Estimates, from a fitted model

Table. ML-estimated highest zone-center phonon frequency [cm-1].
Ba6 Mo2 Na2 O17 Ru2 (P63/mmc) is 827
Ge1 Pr2 Te5 is 199
Ir1 S4 Ta1 (Pmn21) is 425
FeAgPO4 is 1082